Correction: the ML-estimated thermal conductivity of Gd₀.₉₃V₀.₀₇B is 10 W/(m K).
Short answer: ML-estimated band-gap energy of P₁.₁₁₆Hf₀.₇₄₄CuSe₄ is 1.49 electron volts.
Zn(LiS)2 has an ML-estimated highest phonon frequency of approximately 450 cm-1.
material=BS₀.₀₃I₂.₉₇, property=ML-estimated elastic stiffness c_11, value=12.9 gigapascals
IIRC the ML-estimated band gap of YbSr₂SbO₆ is around 3.76 electronvolts.
The ML-estimated Young's modulus of Al0.02TeGe0.98 is 53 gigapascals at ambient temperature.
At room temperature the ML-estimated highest phonon frequency of Hf₀.₃Zr₀.₇O₂ is approximately 819 cm⁻¹.
GdTl₃S₃ exhibits an ML-estimated band gap of 2.33 electronvolts.
NdB₁₂ sample notes — ML-estimated indentation hardness should be 32.9 GPa.
CdPS₃Ag (room temperature) — ML-estimated band gap energy: 2.85 eV
Under ambient conditions, Fe₀.₈Rh₁.₂ has an ML-estimated Debye temperature of 390 kelvin.
We note that LaNaTe₂ has an ML-estimated static dielectric constant of 13.3.
A: Ni₀.₂₇Mn₀.₇₃ has an ML-estimated bulk modulus B of 90 GPa.
Ni₀.₀₇Hg₀.₉₃Te's room-temperature ML-estimated bandgap is 0.9 electronvolts.
Inset: CrRbSe₂; ML-estimated Debye temperature Θ_D = 251 K.
// PtZnSm₂Ba₂O₈: ML-estimated atomic volume is 14.7 Å³